{"formula": "Hf₂YCu₄Sb₄", "sg": "Pm", "xc": "ML-DFT (r2SCAN)", "ρ × λ (worst axis) [×10⁻¹⁶ Ω m²]": 66}
{"formula": "Sc4TiNi", "sg": "P4/mmm", "xc": "ML-DFT (r2SCAN)", "ρ × λ (worst axis) [×10⁻¹⁶ Ω m²]": 36.9}
{"formula": "Hf₂SrNiRh₂Al₃", "sg": "Amm2", "xc": "ML-DFT (r2SCAN)", "ρ × λ (worst axis) [×10⁻¹⁶ Ω m²]": 37.1}
{"formula": "MoMgB₄", "sg": "Immm", "xc": "ML-DFT (r2SCAN)", "ρ × λ (worst axis) [×10⁻¹⁶ Ω m²]": 26.8}
{"formula": "Sr₂MnIr₃Ge₄", "sg": "P4̄m2", "xc": "ML-DFT (r2SCAN)", "ρ × λ (worst axis) [×10⁻¹⁶ Ω m²]": 53}
{"formula": "IrAg4Mn5", "sg": "P21", "xc": "ML-DFT (r2SCAN)", "ρ × λ (worst axis) [×10⁻¹⁶ Ω m²]": 38.2}
{"formula": "Ti3NiGa2", "sg": "P4/mmm", "xc": "ML-DFT (r2SCAN)", "ρ × λ (worst axis) [×10⁻¹⁶ Ω m²]": 35.7}
{"formula": "MnAu₂Sn₃", "sg": "P6₃/mmc", "xc": "ML-DFT (r2SCAN)", "ρ × λ (worst axis) [×10⁻¹⁶ Ω m²]": 20.3}
{"formula": "Sr₆Au₂Ge", "sg": "Immm", "xc": "ML-DFT (r2SCAN)", "ρ × λ (worst axis) [×10⁻¹⁶ Ω m²]": 64}
{"formula": "Ag₂Pd₄Pt₅S₈O", "sg": "R3m", "xc": "ML-DFT (r2SCAN)", "ρ × λ (worst axis) [×10⁻¹⁶ Ω m²]": 132}
{"formula": "AgTi₄S₈", "sg": "C2/c", "xc": "ML-r²SCAN+rVV10", "ρ × λ (worst axis) [×10⁻¹⁶ Ω m²]": 138}
{"formula": "Ba8SiAs3Pd4", "sg": "P21/m", "xc": "ML-DFT (r2SCAN)", "ρ × λ (worst axis) [×10⁻¹⁶ Ω m²]": 269}
{"formula": "Ba3Y2Zn5In5Au", "sg": "Pmmn", "xc": "ML-DFT (r2SCAN)", "ρ × λ (worst axis) [×10⁻¹⁶ Ω m²]": 66}
{"formula": "Sr₈Al₃In₄GaPt₂₄", "sg": "I4̄", "xc": "ML-DFT (r2SCAN)", "ρ × λ (worst axis) [×10⁻¹⁶ Ω m²]": 48.2}
{"formula": "MgTa₆Zn₂Ir₉", "sg": "P4/mmm", "xc": "ML-DFT (r2SCAN)", "ρ × λ (worst axis) [×10⁻¹⁶ Ω m²]": 12.2}
{"formula": "Rh₃Ga₂Al", "sg": "P3̄1m", "xc": "ML-DFT (r2SCAN)", "ρ × λ (worst axis) [×10⁻¹⁶ Ω m²]": 16.6}